film of cubic CoSi₂(111) on rhombohedral Ba₂NF(101̄4)
functional: ML-r2SCAN+rVV10 with HSE06 band edges
remark: this method failed a lab check
φ_Bn: 0.82 eV

P63/mmc InGaO3(11-20) on Pmn21 Ag3PS4(100)
functional: ML-r2SCAN+rVV10 with HSE06 band edges
valence band offset (InGaO₃ relative to Ag₃PS₄): -1.48 eV

cesium copper telluride Cs₃CuTe₄ in Pbam, #55
functional: ML-r2SCAN+rVV10
compression modulus: 18.3 GPa

sodium molybdenum telluride Na₂Mo₃Te₄ in P1̄, #2
functional: ML-HSE06
estimated band-gap energy: 1.30 eV